Estimates, from a fitted model

# ML-estimated melting point [kelvin]
ZrH4 is 1079
Cd3Se2I2 is 1010
Pd5Cd8 is 1089
Cd3TbP3 is 1308
ZnNb3 is 1758
Zr2SbP2 is 1723
MnSiTi is 1911
Ag2SnSi2S6 is 967